Machine-learning estimates, not calculations

surrogate HSE06 predicts that the F-on-O substitution and substitutional Ca on the Hf site side by side in polar orthorhombic HfO2 (remark: shallow levels aren't counted) has a E(+1/-1) − E_VBM of 0.99 eV.